Properties predicted by machine learning (not simulated directly):

Compound & Symmetry & Method & Remark & Result \\
\hline
KRb3Dy4O8 & P-1 & ML-HSE & - & index of refraction (n) 1.80 \\
AlSb/In₀.₄₃₇₅Al₀.₅₆₂₅As₀.₅Sb₀.₅ heterojunction on GaSb(001) & - & ML-HSE06+SOC & - & estimated energy gap of the second layer 1.11 eV \\
amorphous Sb26Ge18Al8Te48 & - & ML-r2SCAN+rVV10 & a learned potential made the glass & average bond distance 2.753 angstrom \\
Ti7Nb3Sb3Te12 & P63/mmc & ML-r²SCAN & - & R(633 nm) 45.7 % \\